Task: estimate the ML-r²SCAN result for La₃YAl₈ [R3m].
Answer: bulk modulus K 72 GPa

Task: estimate the ML-r2SCAN+rVV10 result for non-crystalline La₀.₆₇Si₀.₃₃O₁.₆₆₅ (remark: a learned potential made the glass).
Answer: formation energy -3.55 eV per atom

Task: estimate the ML-r²SCAN result for Sc₄GeAs₂S [P2/m].
Answer: Drude plasma frequency 2.59 eV

Q: What does ML-r2SCAN+rVV10 with HSE06 band edges give for cubic Rb₂PtCl₆(110) on top of cubic Xe(111), fit 2?
A: The VBM of Rb₂PtCl₆ relative to Xe is 0.12 eV.

Q: What does an ML model of a dielectric-dependent hybrid + spin-orbit coupling give for the PbHfₓTi₁₋ₓO₃ (x = 0.75)–BaₓPb₁₋ₓTiO₃ (x = 0.5) heterointerface, pseudomorphic on BaZrO₃(001) (remark: this method failed a lab check)?
A: The VBM of PbHf₀.₇₅Ti₀.₂₅O₃ relative to Ba₀.₅Pb₀.₅TiO₃ is 0.07 eV.

Task: estimate the ML-r2SCAN+rVV10 result for Ba₂LiH₅Pd [Pnma].
Answer: predicted band gap Eg 1.81 eV

Task: estimate the ML-r²SCAN result for V_{N} (q = 0) in CuHfNS [R3̄m] (N-rich).
Answer: E_form 3.68 eV

Q: What does ML-HSE give for Zn₆GaZrSnO₄N₅ [Cc]?
A: The heat of formation is -0.92 eV per atom.